ML estimates for materials that may not exist (not simulated directly):

[ML-HSE] monoclinic CdIO₄Tc (C2/m, #12): predicted band-gap energy = 2.03 eV
[ML-r²SCAN+rVV10] triclinic Ba₁₁Ca₆MgS₂Te₁₆(011) surface (P1, #1), from the bulk band edges: ionisation energy = 4.63 eV
[ML-r²SCAN+rVV10 with HSE06 band edges] Pt₃Sn(111)/MgO(001) stack: electron injection barrier = 4.05 eV
[ML-r²SCAN+rVV10] monoclinic AgBaO₃Sb (C2/c, #15): electron effective mass = 0.87 m_e
[ML-r²SCAN+U] monoclinic NiO₂Rb (C2/m, #12): shear modulus = 16.4 GPa
[ML-HSE] YInCu3BiO9 (Amm2), (001) surface, from the bulk band edges: ionisation energy = 7.13 eV
[ML-r²SCAN+rVV10] NbNi2Tc3 (P-3m1), (11-20) surface: E_vac − EF = 4.74 eV
[ML-r²SCAN+rVV10] C13H12N4O2 (P21/m): shear modulus = 5.7 GPa
[ML-r²SCAN] hexagonal CrPd₅Pt₈V₂ (P6₃/mcm, #193), neutral Pd vacancy defect (Va(Pd)), Pd-rich conditions: ΔEf = 1.12 eV
[ML-r²SCAN+rVV10 with HSE06 band edges] monoclinic Ga₂O₃(100) on orthorhombic Bi₂SiO₅(100): valence band lineup (Ga₂O₃ measured from Bi₂SiO₅) = -0.36 eV
[an ML model of a learned potential] amorphous Sc74Sr20Ge6 oxide: ρ_mass = 3.97 g/cm^3
[ML-r²SCAN] orthorhombic GeIrP (Pmn2₁, #31): static k value = 29.0
[ML-HSE] TaVSi (P-62m): formation enthalpy = -0.62 eV atom⁻¹
[ML-r²SCAN+rVV10] non-crystalline Ge₀.₁₉As₀.₅₆Se₀.₂₅ (remark: a learned potential made the glass): formation energy = 0.02 eV atom⁻¹
[ML-HSE] triclinic GeNa₂O₄Rb₂(001) surface (P1̄, #2), from the bulk band edges: ionisation energy = 3.92 eV
[ML-RPBE] Cd12In3Ga (P-4), (001) surface: adsorption energy of atomic carbon at the GGA-RPBE level = 4.40 eV
[ML-r²SCAN+rVV10] monolayer MoSSe (S side down) on Ti(0001): work per unit area to rigidly separate the interface = 3.07 J m-2
[ML-r²SCAN] tetragonal Au₄InLa₅ (P4/mmm, #123): compression modulus = 66 GPa
[ML-r²SCAN] non-crystalline Fe₀.₅₂Co₀.₀₈Si₀.₃₆P₀.₀₄ (remark: a learned potential made the glass; the modulus is about 15% above a fully relaxed glass's): E = 175 GPa
[ML-HSE] monoclinic Bi₁₄O₂₄S (Cm, #8): electronic part of the relative permittivity (εel) = 4.79
[ML-r²SCAN+rVV10] monoclinic C₂H₄O₂IrMn (Pc, #7): compression modulus = 37.6 GPa
[ML-r²SCAN] amorphous SiO₂–HfO₂ dielectric stack incorporating a layer of Pr–In–O with cation fractions of 75% Pr and 25% In (remark: a learned potential made the glass; this method failed a lab check; the HfO2 is largely crystalline): Vth change = -0.521 V
[ML-r²SCAN] Hf13Mo3N16 (Cmmm), neutral N vacancy, N-rich: ΔEf = 0.92 eV
[ML-r²SCAN, quasi-harmonic to first order] tetragonal C₄Co₃FeLu₄ (P4̄m2, #115): mean linear thermal expansion coefficient at 300 K from r2SCAN = 6.2 ppm/°C